Machine-learning estimates for materials that may not exist (not calculations).

We ran ML-r2SCAN with HSE06 band edges on the germanium vacancy (V_Ge) in Ge2Mg2P3Sb in C2, monoclinic (remark: further charges may be stable) and found that its transition level above valence band (+1/0) is 0.28 eV.
When a (100) slab of F4PbPd in I4/mcm, tetragonal is calculated with ML-DFT (r2SCAN), the ionization potential is 6.40 eV.